# Values estimated by a neural network for materials that may not exist (not calculations)

## SrSnB2OsC2O12 [P1]
ML-DFT-r2SCAN results
predicted bandgap energy: 0.78 eV

## 1L-MoTe2 in contact with TiS2
ML-r²SCAN+rVV10 results
unrelaxed work of adhesion: 0.32 J/m^2

## Sr3Ce2HfP6 [C2/m]
ML-r²SCAN+rVV10 results
shear modulus G: 47.5 GPa

## film of Ti5Si3 on β-Ga2O3 (100)
ML-r²SCAN with HSE06 band edges results
remark: this method failed a lab check
n-type Schottky barrier: 0.14 eV

## Ba0.5Sr0.5Hf0.5Sn0.5O3–PbSnO3 heterointerface, coherently strained to (001)-oriented GdScO3
an ML model of a dielectric-dependent hybrid+SOC results
remark: this method failed a lab check
valence band discontinuity ΔEv (positive if higher in Ba0.5Sr0.5Hf0.5Sn0.5O3): -1.06 eV

## KLaTe2 [R-3m], Se replacing Te (Se_Te), in the growth that favours it most
ML-r²SCAN+rVV10 with HSE06 band edges results
remark: further charges may be stable
defect formation enthalpy with the Fermi energy at midgap: 0.18 eV

## β-Al1.25In0.25Ga0.5O3–β-Al0.5In0.25Ga1.25O3 heterointerface, coherently strained to (001)-oriented β-Al1.5Ga0.5O3
an ML model of a dielectric-dependent hybrid+SOC results
remark: this method failed a lab check
conduction band discontinuity ΔEc (positive if higher in β-Al0.5In0.25Ga1.25O3): -0.50 eV

## Si0.5625Ge0.3125Sn0.125–ZnS1−xTex (x = 0.5625) heterointerface, coherently strained to (001)-oriented Si0.9375Ge0.0625
ML-HSE06+SOC results
remark: this method failed a lab check
conduction band discontinuity ΔEc (positive if higher in ZnS0.4375Te0.5625): 0.41 eV

## CdSe [P6_222]
ML-r²SCAN+rVV10 results
lattice contribution to the thermal conductivity at 300 K (directional average, single isotope per element, r2SCAN + BTE): 1.52 W/m-K

## Bi2TeS2 [R3m], H interstitial defect (H_i)
ML-DFT-HSE06 results
remark: further charges may be stable
(+/0) thermodynamic transition level above the valence band edge: 1.17 eV

## Na2MnCl6 [Fm-3m]
ML-r²SCAN+U and HSE06 results
static dielectric constant: 8.0

## β-AlInxGa1−xO3 (x = 0.5)–β-Al1.25In0.5Ga0.25O3 heterointerface, coherently strained to (010)-oriented β-Al1.5In0.5O3
an ML model of a dielectric-dependent hybrid+SOC results
remark: this method failed a lab check
valence band discontinuity ΔEv (positive if higher in β-AlIn0.5Ga0.5O3): 0.10 eV